All results below come from a machine-learned surrogate that estimates what the named method would give; none is a calculation or measurement. Some random noise has been added.

ML-predicted HSE06 predicts the capture energy (drop in energy on adding one neutral interstitial to the neutral cluster) for the Mn_i defect trapped by the vacancy-dopant cluster N2V in Ge to be about 3.0 eV.
For the binding energy for SiGe containing one Ta atom in place of a host Ge atom and substitutional P on the Ge site as nearest neighbours (remark: all defects neutral), the ML-predicted HSE06 value is 0.6 eV.
Property: total cluster binding energy; system: the Si2CV cluster in Ge (Fd-3m) (remark: all defects neutral); ML-predicted HSE06 value: 0.1 eV.
The entry for interstitial Ru next to substitutional N on the Ge site in germanium records the ML-predicted HSE06 binding energy (energy released when two neutral defects form a neutral pair) as about 2.07 eV.
In the ML-predicted HSE06 description of a single Au interstitial bound to a dopant-vacancy complex of composition Bi3V in Si, the neutral-interstitial binding energy is 2.2 eV.
When a complex of one vacancy and two N and one Sb on adjoining lattice sites in Ge is treated with ML-predicted HSE06, the total association energy (energy released when the vacancy and all dopants come together, all species neutral) is 4.87 eV.
The table lists the ML-predicted HSE06 binding energy (separated minus paired, all defects neutral) for one Fe atom in place of a host Si atom in the first coordination shell of an extra Pt atom between lattice sites in SiGe (F-43m) as 1.7 eV.
Based on ML-predicted HSE06, the pair binding energy for a single N interstitial and the Cu_Si substitutional defect side by side in SiGe, ordered as zinc blende (the real alloy is random) (remark: all defects neutral) is estimated at 1.1 eV.
Evaluating the binding energy (separated minus paired, all defects neutral) for one O atom in an interstitial position with the Cu_Si substitutional defect as its nearest neighbour in Si (Fd-3m) with ML-predicted HSE06 gives about 0.8 eV.
Checked the ML-predicted HSE06 neutral-interstitial binding energy for germanium containing the Fe interstitial attached to the vacancy-dopant cluster AsV and got about 3.3 eV.
Applied to substitutional Br on the Ge site in the first coordination shell of the O_Si substitutional defect in SiGe (remark: all defects neutral), ML-predicted HSE06 gives the defect-pair binding energy as 2.68 eV.
